Estimates for ideal, clean interfaces

Pnma Nd2S3(101) on Pbam Bi2Al4O9(010) / ML-r²SCAN+rVV10 / interfacial work of separation: 0.48 J/m²
AlGaAs₂(100) [zincblende (110)] with an AlF₃(112̄0) overlayer / ML-r²SCAN+rVV10 / interfacial work of separation: 0.76 J/m²
NiSi(001) with a TaN(112̄0) (P6̄m2) overlayer / ML-r²SCAN+rVV10 / interfacial work of separation: 3.93 J/m²
OsP₂(101) with a ThSe(100) overlayer / ML-r²SCAN+rVV10 (remark: this method failed a lab check: work of separation) / interfacial work of separation: 2.94 J/m²
Rb₃AuO(110) with a MgF₂(100) overlayer / ML-r²SCAN+rVV10 / interfacial work of separation: 0.32 J/m²
P-6m2 NbN(10-10) on I-43d Y2C3(110) / ML-r²SCAN+rVV10 / interfacial work of separation: 2.55 J/m²
K₂SO₄(100) with a CuGaSe₂(103) overlayer / ML-r²SCAN+rVV10 / interfacial work of separation: 0.38 J/m²
PrScO₃(100) with a ZrRh₃(110) overlayer / ML-r²SCAN+rVV10 (remark: this method failed a lab check: work of separation) / interfacial work of separation: 2.28 J/m²
AlP(110) with a La₃TaO₇(001) overlayer / ML-r²SCAN+rVV10 / interfacial work of separation: 1.85 J/m²
P6/mmm TiB2(0001) on Pm-3m SmRh(100) / ML-r²SCAN+rVV10 / interfacial work of separation: 5.06 J/m²
P6/mmm YbSi2(11-21) on R-3c Ni3C(10-14) / ML-r²SCAN+rVV10 / interfacial work of separation: 4.08 J/m²
Cd(0001)/ZnAl₂O₄(001) interface / ML-r²SCAN+rVV10 (remark: this method failed a lab check: a work of adhesion's change between two substrates) / interfacial work of separation: 0.51 J/m²